Sn3TeO8 (space group P-42_1m) by ML-DFT-HSE06 → estimated band gap 2.1 eV
CoAg3Na2O4 (space group Pnnm) by ML-DFT-HSE06 → estimated band gap 2.2 eV
Ni2Sb3As (space group Pm) by ML-DFT-HSE06 → estimated band gap 0.0 eV
IrCoCuO4 (space group Imma) by ML-DFT-HSE06 → estimated band gap 0.0 eV
PbSn8Rb14S31 (space group P321) by ML-DD-RSH-CAM with spin-orbit coupling → estimated band gap 3.4 eV
LaNa2Cs3F9 (space group P-3m1) by ML-DFT-HSE06 → estimated band gap 0.0 eV
As2S2Se (space group P-3) by ML-DFT-HSE06 → estimated band gap 1.8 eV
V4TiO12 (space group C2) by ML-DFT-HSE06 → estimated band gap 3.5 eV